ML-DFT (r2SCAN) predicts that the Co-Ir-Zn compound CoIr2Zn2 (I4/mmm, no. 139) has a plasma frequency of 5.03 eV.
ML-DFT (r2SCAN) gives BaLa3Mg4Al8Cu16 (P3m1, no. 156) a plasma frequency of 3.43 eV.
ML-DFT (r2SCAN) predicts that the Y-Fe compound YFe2 (P63/mmc, no. 194) has a plasma frequency of 2.79 eV.
ML-DFT (r2SCAN) predicts that the La-Ti-Al-In compound LaTi3Al6In2 (P4/mmm, no. 123) has a plasma frequency of 3.12 eV.
ML-DFT (r2SCAN) gives Ti2Ni3 (Cmcm) a plasma frequency of 3.12 eV.
ML-DFT (r2SCAN) gives the Pd-Au compound Pd3Au2 (R-3m, no. 166) a plasma frequency of 5.71 eV.
ML-DFT (r2SCAN) predicts that the La-Mg-Cu compound La12MgCu5 (Immm, no. 71) has a plasma frequency of 1.84 eV.
ML-DFT (r2SCAN) gives the Y-Ni-In-Ga compound Y2Ni3InGa4 (P-4m2, no. 115) a plasma frequency of 4.82 eV.
ML-DFT (r2SCAN) gives the Y-Sc-In compound Y5ScIn6 (Cmmm, no. 65) a plasma frequency of 3.36 eV.
ML-DFT (r2SCAN) predicts that Y2SbSe (Pmmn, no. 59) has a plasma frequency of 3.96 eV.
ML-DFT (r2SCAN) predicts that yttrium cobalt germanide (Y4Co2Ge5) (P2/m, no. 10) has a plasma frequency of 2.86 eV.
ML-DFT (r2SCAN) gives silver platinum germanide (AgPt6Ge) (P4/mmm, no. 123) a plasma frequency of 4.88 eV.
ML-r2SCAN, from the Fermi surface gives the Ti-Tc-Ru compound Ti3TcRu2 (Cmmm, no. 65) a mean plasma frequency of 5.36 eV.
ML-DFT (r2SCAN) predicts that Ba3Hf2Cu4Si3Ge3 (P-4m2, no. 115) has a plasma frequency of 2.80 eV.
ML-DFT (r2SCAN) gives the Ni-Au-Zn compound NiAu2Zn (P4mm, no. 99) a plasma frequency of 6.51 eV.
ML-DFT (r2SCAN) gives Ag2Ga4Al3 (P-1) a plasma frequency of 7.54 eV.
ML-DFT (r2SCAN) predicts that zirconium palladium arsenide (ZrPd7As2) (I4/mmm, no. 139) has a plasma frequency of 3.58 eV.
ML-DFT (r2SCAN) predicts that FeAu3Ga2 (Pnma) has a plasma frequency of 3.81 eV.
ML-DFT (r2SCAN) predicts that the Sr-La compound Sr3La (P4/mmm, no. 123) has a plasma frequency of 1.85 eV.
ML-DFT (r2SCAN) gives the La-Ni-Ga compound La2Ni5Ga4 (Fmmm, no. 69) a plasma frequency of 3.21 eV.
ML-DFT (r2SCAN) gives copper zinc indium selenide (Cu2ZnInSe4) (I-42m, no. 121) a plasma frequency of 2.72 eV.
ML-r2SCAN, from the Fermi surface gives sodium platinum oxide (NaPt2O4) (Pbcm, no. 57) a mean plasma frequency of 2.00 eV.
ML-DFT (r2SCAN) predicts that the Ti-Ta-V compound TiTaV (Cmcm, no. 63) has a plasma frequency of 3.42 eV.
ML-DFT (r2SCAN) gives Sc7Mn3Bi4Pd6 (Immm) a plasma frequency of 1.85 eV.
ML-DFT (r2SCAN) gives In2IrSb3Si4 (P-1) a plasma frequency of 2.36 eV.
ML-DFT (r2SCAN) gives the Pd-Pt-Cd compound Pd8PtCd2 (C2/m, no. 12) a plasma frequency of 3.64 eV.
ML-DFT (r2SCAN) predicts that La2V4Ga3C3 (C2/c) has a plasma frequency of 1.81 eV.
ML-DFT (r2SCAN) gives ordered Ba0.375Ca0.625 (P4mm, no. 99) a plasma frequency of 1.77 eV.
ML-DFT (r2SCAN) gives titanium rhodium antimonide (Ti10RhSb5) (I422, no. 97) a plasma frequency of 1.90 eV.
ML-r2SCAN+rVV10 predicts that silver aluminum selenide (AgAl2Se4) (I-4, no. 82) has a plasma frequency of 1.91 eV.
ML-DFT (r2SCAN) gives the Ca-Rh-Sn compound Ca2Rh5Sn4 (Fmmm, no. 69) a plasma frequency of 3.53 eV.
ML-DFT (r2SCAN) gives the La-Mg-Fe-Pt compound La4Mg2Fe4Pt (R-3m, no. 166) a plasma frequency of 1.85 eV.